Task: estimate the ML-r2SCAN with HSE06 band edges result for YRh2 on ZnS(110) (remark: this method failed a lab check).
Answer: electron injection barrier 1.06 eV

Task: estimate the ML-r2SCAN with HSE06 band edges result for TaRu on GaN(10-10) (remark: this method failed a lab check).
Answer: electron injection barrier 0.70 eV

Task: estimate the ML-r2SCAN with HSE06 band edges result for Er5Si3 on Si(100), with Be segregation (remark: this method failed a lab check; 4f levels left out).
Answer: electron injection barrier 0.24 eV

Task: estimate the ML-r2SCAN with HSE06 band edges result for Mo on 6H-SiC(000-1) (remark: this method failed a lab check).
Answer: electron injection barrier 1.11 eV

Q: What does ML-r2SCAN with HSE06 band edges give for ScSn2 on Ge(100) (remark: this method failed a lab check)?
A: The electron injection barrier is 0.21 eV.

Q: What does ML-r2SCAN with HSE06 band edges give for Mg2La on Ge(110) (remark: this method failed a lab check)?
A: The electron injection barrier is 0.59 eV.

Task: estimate the ML-r2SCAN with HSE06 band edges result for TiAl3 on Ge(111) (remark: this method failed a lab check).
Answer: electron injection barrier 0.53 eV

Task: estimate the ML-r2SCAN with HSE06 band edges result for Ti5Si3 on diamond(111) (remark: this method failed a lab check).
Answer: electron injection barrier 4.04 eV